Within ML-r²SCAN, Mo3Au (Pm-3n) is found to have an average linear thermal expansion coefficient at 300 K of 7 ×10⁻⁶ K⁻¹.

Within ML-r²SCAN, the (10-10) surface of Fe7B3 (P63mc) is found to have a surface energy per unit area of 2.6 J m⁻².

Within ML-r²SCAN, Hf2N2O (P63/mmc) (calculated at 300 K) is found to have a lattice thermal conductivity without isotope scattering of 15 W/m-K.

Within ML-r²SCAN, the Cu(Ge) alloy at 550 K is found to have a grain boundary segregation free energy of -0.4 eV.

glassy Si-Sr-Hf-O-N (cation ratio Si:Sr:Hf = 65:19:16, N/(N+O) = 0.19) was studied in ML-r2SCAN with HSE06's shift (remark: a learned potential made the glass; this method failed a lab check), where its predicted Tauc optical gap equals 5.0 eV.

Li2NiMo2O8 (P-31m) was studied in ML-r2SCAN+U and HSE06, where its low-frequency dielectric constant equals 9.

Within ML-r2SCAN with HSE06 band edges, NbSn2 on β-Ga2O3(001) (remark: this method failed a lab check) is found to have an n-type Schottky barrier of 0.4 eV.

Within ML-r²SCAN, a (110)-oriented chalcopyrite BeGeAs2 surface is found to have a surface energy per unit area of 0.9 J m⁻².

Within ML-r2SCAN+rVV10, glassy TeGeAlOx (Te:Ge:Al = 79:15:6) (remark: a learned potential made the glass) is found to have a formation energy of -1.3 eV atom⁻¹.

Within ML-HSE, a (100)-oriented Ba2V2GaSbO11 surface (I-4) (from the bulk band edges) is found to have a VBM depth below vacuum of 8.6 eV.

Within ML-r2SCAN+rVV10, glassy Ge–Si–S (33 at.% Ge, 15 at.% Si and 52 at.% S) (remark: a learned potential made the glass) is found to have a mass per unit volume of 3.0 g/cm^3.

a (10-1)-oriented Ag3TaSe4 surface (C2/c) was studied in ML-r2SCAN+rVV10, where its surface energy per unit area equals 0.3 J m⁻².

LaBiSe3 (Imma) was studied in ML-r²SCAN (remark: without LO-TO splitting), where its highest phonon wavenumber at q = 0 (without LO–TO splitting) equals 182 cm^-1.

OSr8 (C2/m) was studied in ML-r²SCAN, where its plasma frequency equals 2.1 eV.

amorphous SiO2/HfO2 with an oxide layer of 75% Dy and 25% Pr was studied in ML-r²SCAN (remark: a learned potential made the glass; this method failed a lab check; the HfO2 is largely crystalline), where its Vt shift equals -0.45 V.

Sc2NiS4 (Cmc21) was studied in ML-HSE, where its ΔHf equals -1.7 eV atom⁻¹.

Within ML-r²SCAN, Tl2Ru2O7 pyrochlore is found to have a compression modulus of 180 GPa.

the hexagonal BN(0001)/cubic BeS(100) heterointerface was studied in ML-r2SCAN+rVV10 with HSE06 band edges, where its valence-band edge of BN above that of BeS equals -0.8 eV.

the zircon-structured ZrSiO4(100)–Ga(010) interface was studied in ML-r2SCAN+rVV10 with HSE06 band edges, where its n-type Schottky barrier equals 1.9 eV.

Within ML-r²SCAN, KGe3In3 (Pnma) is found to have a mean κ_lat at 300 K with no phonon–isotope scattering (r2SCAN phonon BTE) of 1.4 W/m-K.

amorphous Zn40Sn37In23 oxide was studied in ML-r2SCAN+rVV10 (remark: a learned potential made the glass), where its formation energy equals -1.7 eV atom⁻¹.

Within ML-r²SCAN, glassy SiSrBOx (Si:Sr:B = 54:36:10) (remark: a learned potential made the glass) is found to have a static dielectric constant of 8.

Cu(001) on C-ended Ti3AlC(001) (antiperovskite structure) was studied in ML-r2SCAN+rVV10 (remark: this method failed a lab check), where its work of separation (WoS) equals 3.2 J m⁻².

Within ML-r²SCAN, a neutral O vacancy in NiTa2O6 (Pnma) (O-rich) is found to have a formation enthalpy of 5.8 eV.